NiIn on amorphous HfSiO4 / ML-DFT-r2SCAN (remark: a learned potential made the glass) / unrelaxed work of separation 0.25 J/m²
HfO2–crystalline WN interface / ML-DFT-r2SCAN (remark: a learned potential made the glass) / unrelaxed work of separation 2.61 J/m²